Neural-network predictions for real and hypothetical materials (not first-principles results):

1. Fm-3m Li2S(110) on P-4m2 AlInAs2(100) [zincblende (110)]: ML-r²SCAN+rVV10 (remark: this method failed a lab check) work of separation 1.31 J/m²
2. La5Si3 contact on SiGe(110): ML-r²SCAN with HSE06 band edges (remark: this method failed a lab check) electron barrier 0.66 eV
3. amorphous Sr50Si40Mg10 oxide: ML-DFT (r2SCAN) (remark: a learned potential made the glass) formation energy -3.15 eV/atom
4. triclinic C20H8F12N2O8Ru2 (#2): ML-r²SCAN+rVV10 energy of formation -0.80 eV/atom
5. trigonal BaMg2As2 (#164), Te at the As position: ML-r²SCAN+rVV10 with HSE06 band edges (remark: further charges may be stable) transition level above valence band (+1/0) 1.67 eV
6. trigonal Au2Ir3Ni (#164): ML-DFT (r2SCAN) energy of formation 0.18 eV/atom
7. NaF(001) (rock salt structure)/Cu(001) interface: ML-r²SCAN+rVV10 (remark: this method failed a lab check) work of separation 0.38 J/m²
8. a-Cr-Si-P (20 at.% Si and 5 at.% P, balance Cr): ML-DFT (r2SCAN) (remark: a learned potential made the glass) density 6.04 g/cm³
9. orthorhombic MgAl2S4 (#70): ML-DFT (r2SCAN) static permittivity 7.7
10. rhombohedral YZr3F15 (#160): ML-DFT (r2SCAN) energy of formation -3.92 eV/atom
11. MgB2 contact on InP(110): ML-DFT (r2SCAN) interface energy 0.79 J/m²
12. orthorhombic Y3GeO7 (#20), O hopping between interstitial positions, ion charge: 1, path: the easiest: ML-r²SCAN on a learned potential's paths migration barrier 1.00 eV
13. Ta3Au contact on Si(111): ML-DFT (r2SCAN) interface energy 0.49 J/m²
14. LaOCl(001) (matlockite structure)/Al3Sc(111) interface: ML-r²SCAN+rVV10 with HSE06 band edges electron barrier 1.61 eV
15. tetragonal CaTi2SiNi (#123): ML-DFT (r2SCAN) plasma frequency 2.18 eV
16. SrF2(111) (fluorite structure)/Tl(0001) interface: ML-r²SCAN+rVV10 with HSE06 band edges electron barrier 3.02 eV